In0.3125Ga0.6875As0.5625Sb0.4375/AlAs1−xPx (x = 0.4375) heterostructure grown on GaAs(001); ML-HSE06 + spin-orbit coupling (remark: this method failed a lab check); valence band discontinuity ΔE_v (positive if higher in In0.3125Ga0.6875As0.5625Sb0.4375) 1.47 eV
PrCu2Al3 [P6/mmm]; ML-r2SCAN; G-modulus 70 GPa